Surrogate-model predictions for possibly hypothetical materials (not calculations):

At the ML-r²SCAN+U level, the beryllium manganese fluoride Be<sub>2</sub>MnF<sub>6</sub> [C2/c] shows a hole effective mass m<sub>h</sub>* of 22 m0.
According to ML-r²SCAN, averaged at 300 K, over all directions, SrGe<sub>4</sub>O<sub>9</sub> [C2] has an average effective mass of holes of 6 m0.
At the ML-r²SCAN+rVV10 level, the cesium silver scandium fluoride Cs<sub>2</sub>AgScF<sub>6</sub> [Fm-3m] shows a hole effective mass m<sub>h</sub>* of 5 m0.
At the ML-r²SCAN+U level, TlMgAuF6 [C2/c] shows a hole effective mass m<sub>h</sub>* of 5 m0.
According to ML-r2SCAN meta-GGA, SiB5AsCO10 [P2/m] has a hole effective mass m<sub>h</sub>* of 5 m0.
According to ML-r²SCAN+rVV10, ZnGeOS [P1] has a hole effective mass m<sub>h</sub>* of 0.9 m0.
According to ML-r2SCAN meta-GGA, barium thiocyanate (Ba(SCN)<sub>2</sub>) [C2/c] has a hole effective mass m<sub>h</sub>* of 4 m0.
According to ML-r²SCAN+rVV10, ScAlAg<sub>2</sub>GeSe<sub>6</sub> [I-4] has a hole effective mass m<sub>h</sub>* of 1.8 m0.
At the ML-r²SCAN+rVV10, averaged at 300 K level, C<sub>19</sub>H<sub>16</sub>F<sub>4</sub>O [P-1] shows an average effective mass of holes of 12 m0.
At the ML-r²SCAN+rVV10 level, CaPbSe2 [P21/m] shows a hole effective mass m<sub>h</sub>* of 0.4 m0.
At the ML-r²SCAN+rVV10 level, Ge<sub>13</sub>H<sub>13</sub>FN<sub>2</sub>O<sub>3</sub> [P-1] shows a hole effective mass m<sub>h</sub>* of 2.4 m0.
At the ML-r²SCAN+rVV10 level, RbKAs<sub>2</sub>P [Fmmm] shows a hole effective mass m<sub>h</sub>* of 0.6 m0.
At the ML-r2SCAN meta-GGA level, TlGaSiO<sub>4</sub> [P-3] shows a hole effective mass m<sub>h</sub>* of 3.2 m0.
According to ML-r²SCAN+rVV10, the barium beryllium arsenide BaBe<sub>2</sub>As<sub>2</sub> [I4/mmm] has a hole effective mass m<sub>h</sub>* of 0.4 m0.
According to ML-r²SCAN+rVV10, (C<sub>6</sub>H<sub>8</sub>N<sub>4</sub>)Cl<sub>2</sub> [C2/m] has a hole effective mass m<sub>h</sub>* of 4 m0.
According to ML-r2SCAN meta-GGA, tricalcium silicate (Ca<sub>3</sub>SiO<sub>5</sub>) [P4/ncc] has a hole effective mass m<sub>h</sub>* of 2.9 m0.